1. Sc2S3 (001) (P-1), from the bulk band edges: ML-HSE06 IP 6.07 eV
2. SrB4Se7 (110) (Pmn21), from the bulk band edges: ML-HSE06 IP 5.78 eV
3. GeAs2S6 (R3), (0001) surface, from the bulk band edges: ML-HSE06 IP 6.56 eV
4. Mg4Cu2Pd3Cl12 (111) (Cc), from the bulk band edges: ML-HSE06 IP 6.43 eV
5. BaGe(NO4)2 (31-1) (C2/m), from the bulk band edges: ML-HSE06 IP 8.68 eV
6. double perovskite Ba2MgTeO6 (111), from the bulk band edges: ML-r2SCAN IP 4.33 eV
7. BiRhO3 (Pnma), (011) surface, from the bulk band edges: ML-r2SCAN IP 4.26 eV
8. SrLa2MnO6 (012) (Pnma), from the bulk band edges: ML-HSE06 IP 6.16 eV
9. BaHf(PO4)2 (C2/m), (001) surface, from the bulk band edges: ML-r2SCAN IP 4.64 eV
10. Zn3(PO4)2 (P3221), (10-11) surface, from the bulk band edges: ML-HSE06 IP 9.11 eV
11. Cs2SiP2 (Ibam), (130) surface, from the bulk band edges: ML-HSE06 IP 2.10 eV
12. Pd3NiS4 (121) (P42/m), from the bulk band edges: ML-HSE06 IP 6.27 eV
13. alpha-BaSn(PO4)2 (11-1), from the bulk band edges: ML-HSE06 IP 8.89 eV
14. NaAlO2 (110) (C2/c), from the bulk band edges: ML-HSE06 IP 5.72 eV
15. La2Ti2PtO9 (110) (C2/m), from the bulk band edges: ML-HSE06 IP 6.16 eV
16. LiLa7Ta7IO32 (P1), (110) surface, from the bulk band edges: ML-HSE06 IP 7.03 eV
17. Sr3Ti2O7 (105) (I4/mmm), from the bulk band edges: ML-HSE06 IP 6.35 eV
18. Ca2OTe (001) (P4/nmm), from the bulk band edges: ML-r2SCAN+rVV10 IP 4.69 eV
19. Rb2SrCr2S8 (0001) (R-3m), from the bulk band edges: ML-HSE06 IP 4.58 eV
20. In2O(NO4) (P-1), (10-2) surface, from the bulk band edges: ML-r2SCAN IP 6.68 eV
21. NaCrW2O8 (P2/c), (110) surface, from the bulk band edges: ML-r2SCAN+U+rVV10 IP 7.54 eV
22. LiCa4GaAs4 (P21), (001) surface, from the bulk band edges: ML-HSE06 IP 3.20 eV
23. KFe2Au2F11 (100) (Aea2), from the bulk band edges: ML-HSE06 IP 8.65 eV
24. Cs2MgGe4 (Imm2), (211) surface, from the bulk band edges: ML-HSE06 IP 3.35 eV
25. Ag(AsCl6)2 (2-10) (P-1), from the bulk band edges: ML-r2SCAN+rVV10 IP 7.61 eV
26. SnB4S7 (Pmn21), (010) surface, from the bulk band edges: ML-r2SCAN IP 5.53 eV
27. Na2WO4 (C2/c), (11-1) surface, from the bulk band edges: ML-r2SCAN IP 6.20 eV
28. Sc2Co(SO4)2(TeO3)2 (010) (P-1), from the bulk band edges: ML-r2SCAN+U IP 7.04 eV
29. AsS3 (102) (P21/m), from the bulk band edges: ML-HSE06 IP 6.00 eV
30. BiZnO(NbO4) (P-1), (100) slab, from the bulk band edges: ML-HSE06 IP 6.55 eV
31. CoCrO4 (011) (Cmcm), from the bulk band edges: ML-r2SCAN+U IP 7.62 eV
32. CsYMgTe3 (Cmcm), (111) surface, from the bulk band edges: ML-r2SCAN IP 4.69 eV